Compound & Space group & System & Functional & Ionization energy [eV] \\
\hline
SrBaSiO₄(1 0 0) & Pnma & - & ML-r2SCAN meta-GGA & 4.25 \\
Cs2RuO3 & Immm & (001) surface & ML-r2SCAN meta-GGA & 1.78 \\
Sr5Ca5As2N10 & Pbcm & (010) surface & ML-r2SCAN meta-GGA & 2.34 \\
KBS₄O₁₄(0 1 0) & Cc & - & ML-r2SCAN meta-GGA & 8.88 \\